# A fitted model's guesses for known or invented materials

## LiMgSbTe3 [P3m1]
ML-r2SCAN+rVV10 shifted to the HSE06 gap results
efficiency of an ideal solar cell 0.5 μm thick by direct absorption: 23.9 %